Machine-learning estimates, not calculations

{"formula": "MgPd(100)/CuAl(001)", "xc": "ML-predicted r²SCAN+rVV10", "separation work [J/m2]": 3.31}
{"formula": "Pm-3m HfIr3(100) on Pm-3m TmAu(110)", "xc": "ML-predicted r²SCAN+rVV10", "separation work [J/m2]": 4.25}
{"formula": "W5Si3(100)/In(001)", "xc": "ML-predicted r²SCAN+rVV10", "separation work [J/m2]": 2.01}
{"formula": "Nb2Se3(10-1)/TaO2(110)", "xc": "ML-predicted r²SCAN+rVV10", "separation work [J/m2]": 0.57}
{"formula": "Fm-3m GeTe(111) on P-62m CaAgAs(10-10)", "xc": "ML-predicted r²SCAN+rVV10", "separation work [J/m2]": 1.23}
{"formula": "WB(001)/K2PtS2(001)", "xc": "ML-predicted r²SCAN+rVV10", "remark": "this method failed a lab check: work of separation", "separation work [J/m2]": 0.47}
{"formula": "HfRu(100)/Mo2N(001)", "xc": "ML-predicted r²SCAN+rVV10", "separation work [J/m2]": 4.27}
{"formula": "film of Ce(001) on LaScO3(010) (orthorhombic perovskite structure)", "xc": "ML-predicted r²SCAN+rVV10", "remark": "this method failed a lab check: a work of adhesion's change between two substrates", "ideal work of separation (W_sep) [J/m2]": 2.23}